Calculated results with some random noise added

According to approximate HSE06, Li at a site normally held by Ga directly beside a single C atom replacing N in wurtzite GaN (P63mc) (remark: C_N–Li_Ga(+5) can rearrange into a lower defect; C_N–Li_Ga(+5) may not be converged; C_N–Li_Ga can rearrange into a lower defect; the host may rearrange around C_N(+3)) has a binding energy for C_N(+3) + Li_Ga(+1) + h⁺ → C_N–Li_Ga(+5) of 5.83 eV.
According to approximate HSE06, a complex of carbon at an oxygen site and a hydrogen interstitial in HfO2 (Pca21) has a binding energy when E_F lies at mid-gap of 1.83 eV.